According to an ML model of a dielectric-dependent hybrid + spin-orbit coupling, the BaHf0.5Ti0.5O3/BaZrO3 heterojunction grown on BaSnO3(001) (remark: this method failed a lab check) has a conduction-band edge of BaZrO3 above that of BaHf0.5Ti0.5O3 of 0.85 eV.

According to ML-r²SCAN+rVV10, an AuAl2 (111) contact to 1L-SnSe2 has a W_ad (unrelaxed) of 2.40 J/m^2.

According to ML-r²SCAN+rVV10, triclinic Rb2AsSe5 in P1 has an estimated band gap of 1.18 eV.

At the ML-r²SCAN with HSE06's shift level, amorphous Al45Pb30Nb25 oxide (remark: a learned potential made the glass; this method failed a lab check) shows an estimated optical band gap E_g from the Tauc plot of 3.96 eV.